Estimates, from a fitted model

# ML-estimated phonon thermal conductivity [W m⁻¹ K⁻¹]; ML-estimated volume per atom [Å³]; ML-estimated Hill shear modulus [GPa]
Fe<sub>0.92</sub>Ni<sub>0.08</sub>As, 5.1 13.85 80
BrO9Sc2W3, 6.4 13.61 52
CrS<sub>4</sub>V<sub>2</sub>, 5.4 15.83 54
Rb4NaSiSb7, 0.401 37.9 9
rhombohedral Ag<sub>0.006</sub>Cu<sub>0.004</sub>Bi<sub>2</sub>Te<sub>2</sub>S (R-3m), 0.84 31.4 19
YbBa2Sb2, 1.13 38.2 19
BaCuSb, 2.64 28.8 31
cubic AlHfRh (F-43m), 5.6 16.88 40